Throughout this document, values are a machine-learned model's estimates of what the named functional would produce, not calculations or measurements. Some random noise has been added.

Density functional theory with ML-estimated r2SCAN puts the separation energy per unit area (after relaxation, impurity kept on the side that minimizes the energy) for an overlayer of Sn(100) on Hf-ended orthorhombic perovskite-type SrHfO3(101) with H impurities at 1.4e15 cm⁻² at the buried interface (remark: not checked against measurements) at 0.3 J/m2.
The film-substrate work of separation (including relaxation, with the impurity remaining on the surface where it is more stable) that ML-estimated r2SCAN assigns to Sn(100) on V-ended SrVO3(001) (cubic perovskite structure) with 5.5 atoms of F per square nanometre between them (remark: not checked against measurements) is 0.31 J/m2.
The ML-estimated r2SCAN functional places the relaxed interfacial work of separation for the interface between Mo(110) and anti-anatase-type Mo2N(001) containing a sheet density of 1.3e15 P atoms per cm² (remark: not checked against measurements) at about 1.9 J/m2.
What does ML-estimated r2SCAN+rVV10 give for the interfacial work of separation of a layer of TiN(001) on a substrate of FeB-type HfSi(111) with a sheet density of 1.1e15 Cl atoms per cm² sandwiched between them (remark: this method has passed no lab check, and failed one on pairs that react)? about 1.0 J/m2.
At the ML-estimated r2SCAN level, the relaxed film-substrate work of separation for the Cu3Au(111)/rutile-type IrO2(110) boundary decorated with S at 10.8 atoms per nm² (remark: not checked against measurements) is about 0.8 J/m².
The ML-estimated r2SCAN number for the relaxed work of adhesion of Au(001) bonded to PtCoO2(01-12) (delafossite structure) with 2/3 ML of O in between (remark: not checked against measurements) is 1.3 J/m2.
Note on Pt3Sn(111)/O-ended PdCoO2(0001) (delafossite structure) with an amount of O equivalent to 0.25 ML between film and substrate (remark: this method has passed no lab check, and failed one on pairs that react): work of separation (relaxed, with the impurity staying on whichever surface gives the lower energy) with ML-estimated r2SCAN+rVV10 is 2.07 J/m².
At the ML-estimated r2SCAN+rVV10 level, the relaxed interfacial work of separation for Sn(100) bonded to tugarinovite-type MoO2(100) with 0.42 ML of F in between (remark: this method has passed no lab check, and failed one on pairs that react) is 0.49 J/m².
Within ML-estimated r2SCAN+rVV10, the work of separation (relaxed, with the impurity staying on whichever surface gives the lower energy) for a layer of Co(0001) on a substrate of TaN(110) (rock salt structure) with Mg at a coverage of 0.15 ML sandwiched between them (remark: this method has passed no lab check, and failed one on pairs that react) comes to about 3.1 J/m2.
